These calculated values have been blurred a little, so none is exact.

The short answer is that the approximate DFT (r2SCAN) most negative segregation energy for lead in molybdenum at 650 K is about -1.75 eV.
The approximate DFT (r2SCAN) prediction for the three-dimensional diffusion barrier (upper limit) of Sc migration by the vacancy mechanism in ZrO2 (P21/c, monoclinic, on Zr's site, paired with a vacancy of Zr, charge -5) (remark: The guest and the vacancy have formal charges of one sign, so they may repel, and be kept together only by the definition) is about 3.18 eV.
The entry for iron in tantalum at 650 K records the approximate DFT (r2SCAN) segregation free energy at grain boundaries (ΔF_seg) as about -0.96 eV.
In approximate r2SCAN (Ansatz, unrelaxed, k points: 4), the energy change on segregation from the bulk associated with B for Si in plane 2 (site 2, with 4 Si as neighbours) at a contact of amorphous Ti0.50Si0.50 on Si, sample 10 is about -0.55 eV.
Modelling O interstitial migration in CdTe (cadmium(II) telluride) (charge state -2) (remark: The lowest form's or the saddle's largest moves, in the smaller cell and then in HSE06, add up to over 0.8 Å, so HSE06's value is less sure) with approximate DFT (r2SCAN), one finds that the E_m (3D) is 1.1 eV.
With the approximate hybrid DFT (HSE06) functional, the binding energy of the complex (isolated defects minus complex) for neutral pair from neutral constituents for the Y-Y pair (Y_Zr–Y_Zr) in zircon-type ZrSiO4 works out to 0.12 eV.
The (-/2-) level relative to the valence band maximum for the Ga-Al pair (Ga_Ge–Al_Ge) in Ge (germanium) (remark: Al_Ge–Ga_Ge(-1) may not be converged), according to approximate DFT (r2SCAN), is 0.30 eV.
The valence-band edge of ZrS2 above that of OsSb2 that approximate r2SCAN+rVV10 with HSE06 band edges assigns to trigonal ZrS2(0001) on a marcasite-type OsSb2(110) substrate is -0.66 eV.
Applied to Ag interstitial migration in bixbyite yttrium(III) oxide (charge state +1), approximate DFT (r2SCAN) gives the E_m (3D) as about 0.15 eV.
Going by approximate PBE0, the binding energy of the complex (isolated defects minus complex) for F_O• + W_Hf′′ -> (F_O-W_Hf)′ for the W-F pair (W_Hf–F_O) in monoclinic ordered Hf0.5Zr0.5O2 (Pc, ordered alloy structure) should be 0.80 eV.
Using approximate hybrid DFT (HSE06), we find that the binding energy of the complex (isolated defects minus complex) for Fermi energy at the conduction band edge for the Ta-Hf pair (Ta_Zr–Hf_Zr) in monoclinic zirconium oxide (P21/c) is 0.09 eV.
Our approximate DFT (r2SCAN) estimate of the (0/-) level relative to the valence band maximum for the In-Ca pair (In_Hf–Ca_Hf) in baddeleyite-type hafnium dioxide (remark: the host may rearrange around Ca_Hf–In_Hf(0); the host may rearrange around Ca_Hf–In_Hf(-1)) is 0.6 eV.
Estimated valence-band edge of AgBr above that of SrS2 for Fm-3m AgBr(100) on I4/mcm SrS2(112) (approximate r2SCAN+rVV10 with HSE06 band edges): -0.9 eV.
